Estimates, from a fitted model

For each compound: ML-estimated Debye temperature [K]; ML-estimated energy of formation [eV/atom]
GdBiSSeO = 210 -1.79
Pr0.98Cu0.0405Sb0.7695Te1.21 = 220 -1.34
Ba5Ta2As2O15 = 330 -2.91
Nb5Te (C2/m) = 300 -0.18
Be0.97Sb0.03 = 1100 -0.02
F1.96S0.04 = 160 -0.39
TiRe2 = 330 -0.32
Mo5P1.03B1.97 = 500 -0.43
SmNi2Sn = 270 -0.56
Dy(GaCu)2 = 310 -0.47
Zr0.32Ta0.68 (No. 229) = 190 -0.05
Ti1.13Bi0.05Sb0.95 = 300 -0.63
Bi2Rh3O2 = 220 -0.64
Lu1.584Ho0.066Ni21B6 = 430 -0.32
V0.88Ta0.12 = 340 -0.06
RhAs0.146P2.774 = 520 -0.57
CdFe3C = 400 0.10
Y2N7 = 420 -0.43
GaCrCl6 = 220 -1.39
Nd2.88Zn0.12Ni1.34Sn7 = 240 -0.68
Ni3Pd4P4 = 280 -0.54
Ho9Ag4In5 (No. 139) = 210 -0.50
BaFeAs2Ru = 280 -0.66
FGe = 210 -1.49
ZrNbTaN3 = 590 -1.48
TbNi3Al9 = 540 -0.48
Mn3VO5(OH)3 = 430 -1.83
Sb2Te2.6S0.4 = 170 -0.14
SrSi2Ru2 = 340 -0.70
Zr2Nb3C2N3 = 620 -1.31
GaMoP = 450 -0.52
SmCu2.85Al9.15 = 470 -0.29